Task: estimate the ML-r2SCAN+rVV10 result for a Ta(110) coating on B-ended aluminium diboride-structured TiB2(0001) (remark: this method failed a lab check).
Answer: work of separation 6.57 J/m²

Task: estimate the ML-r2SCAN+rVV10 result for a Nb(110) coating on Hf-ended aluminium diboride-structured HfB2(0001) (remark: this method failed a lab check).
Answer: work of separation 4.55 J/m²

Task: estimate the ML-r2SCAN+rVV10 result for an Os(0001) coating on Ti-ended Mn5Si3-structured Ti5Si3(0001) (remark: this method failed a lab check).
Answer: work of separation 4.56 J/m²

Task: estimate the ML-r2SCAN+rVV10 result for an Ir(111) coating on rock salt-structured LiCl(110) (remark: this method failed a lab check).
Answer: work of separation 0.63 J/m²

Q: What does ML-r2SCAN+rVV10 give for a Cu3Au(111) coating on δ-MoN-structured MoN(10−11) (remark: this method failed a lab check)?
A: The work of separation is 2.71 J/m².

Q: What does ML-r2SCAN+rVV10 give for a CuPd(110) coating on rock salt-structured CaO(001) (remark: this method failed a lab check)?
A: The work of separation is 1.11 J/m².

Task: estimate the ML-r2SCAN+rVV10 result for a Cr(110) coating on thortveitite-structured Y2Si2O7(111) (remark: this method failed a lab check).
Answer: work of separation 1.55 J/m²

Q: What does ML-r2SCAN+rVV10 give for a Co(0001) coating on cubic perovskite-structured SrVO3(110) (remark: this method failed a lab check)?
A: The work of separation is 1.48 J/m².

Q: What does ML-r2SCAN+rVV10 give for Cu(111) on ZrO2(101) (tetragonal zirconia structure) (remark: this method failed a lab check)?
A: The work of separation is 0.92 J/m².

Q: What does ML-r2SCAN+rVV10 give for Pd(111) on NiGe(210) (MnP structure) (remark: this method failed a lab check)?
A: The work of separation is 3.21 J/m².

Task: estimate the ML-r2SCAN+rVV10 result for an Ag(001) coating on Mg-ended cubic perovskite-structured KMgF3(001) (remark: this method failed a lab check).
Answer: work of separation 0.47 J/m²

Q: What does ML-r2SCAN+rVV10 give for a CuAu(101) coating on wurtzite-structured GaN(10−10) (remark: this method failed a lab check)?
A: The work of separation is 1.73 J/m².

Task: estimate the ML-r2SCAN+rVV10 result for a Sb(0001) coating on rock salt-structured ZrC(001) (remark: this method failed a lab check).
Answer: work of separation 0.77 J/m²

Task: estimate the ML-r2SCAN+rVV10 result for an AgMg(110) coating on thortveitite-structured Y2Si2O7(110) (remark: this method failed a lab check).
Answer: work of separation 0.88 J/m²

Task: estimate the ML-r2SCAN+rVV10 result for a V(110) coating on ThH2-structured Pt2Si(100) (remark: this method failed a lab check).
Answer: work of separation 4.52 J/m²

Q: What does ML-r2SCAN+rVV10 give for a Pb(111) coating on wolframite-structured MgWO4(−111) (remark: this method failed a lab check)?
A: The work of separation is 0.34 J/m².

Task: estimate the ML-r2SCAN+rVV10 result for TiN(001) on SrO-ended SrTiO3(001) (cubic perovskite structure) (remark: this method failed a lab check).
Answer: work of separation 0.78 J/m²

Q: What does ML-r2SCAN+rVV10 give for a Mg(0001) coating on Ti-ended 211 MAX-structured Ti2AlN(0001) (remark: this method failed a lab check)?
A: The work of separation is 2.77 J/m².

Task: estimate the ML-r2SCAN+rVV10 result for a Sr(001) coating on wurtzite-structured BeO(10−10) (remark: this method failed a lab check).
Answer: work of separation 0.49 J/m²

Task: estimate the ML-r2SCAN+rVV10 result for Sc(0001) on NaF(001) (rock salt structure) (remark: this method failed a lab check).
Answer: work of separation 0.56 J/m²

Task: estimate the ML-r2SCAN+rVV10 result for Pd(001) on HfGeO4(001) (scheelite structure) (remark: this method failed a lab check).
Answer: work of separation 1.13 J/m²

Task: estimate the ML-r2SCAN+rVV10 result for a Na(110) coating on rock salt-structured NbC(110) (remark: this method failed a lab check).
Answer: work of separation 1.69 J/m²

Q: What does ML-r2SCAN+rVV10 give for a Re(0001) coating on scheelite-structured CaMoO4(001) (remark: this method failed a lab check)?
A: The work of separation is 1.15 J/m².

Task: estimate the ML-r2SCAN+rVV10 result for Re(0001) on La2O3(0001) (A-type sesquioxide structure) (remark: this method failed a lab check).
Answer: work of separation 1.34 J/m²